Properties predicted by machine learning.

ML-DFT (r2SCAN) gives MgSc3Hf2P6 in C2/m a reflectivity at the bottom of the spectral dip of 37.5 %.